Surrogate-model predictions for real and hypothetical materials (not simulated directly):

[ML-r2SCAN+rVV10] ZrNb6Zn4Cu2W6 [P-43m]: estimated band gap = 0.00 eV
[ML-DFT (r2SCAN)] BaAl5Cd4Ga24Ag6 [P-62m]: formation energy = 0.02 eV per atom
[ML-r2SCAN+rVV10 with HSE06 band edges] Ba2GeTe2Se2 [P21/m], Pd on Ge's site, in the growth that favours it most (remark: further charges may be stable): formation energy with Fermi level in mid gap = 1.54 eV
[ML-DFT (r2SCAN)] LaMg2VN4 [Pmn21]: electron effective mass = 2.09 electron masses